La17CoSc6O36 in P1
functional: ML-HSE06
predicted bandgap energy: 3.8 eV

Y4TeSe5 in Fdd2
functional: ML-HSE06
predicted bandgap energy: 1.6 eV